Within ML-r²SCAN+rVV10, platinum(110) on top of tellurium(10-10) (remark: this method failed a lab check) is found to have an interfacial work of separation of 2.69 J m⁻².
Tl6W2SrO (space group Amm2, no. 38) was studied in ML-DFT-r2SCAN, where its ωp equals 3.33 eV.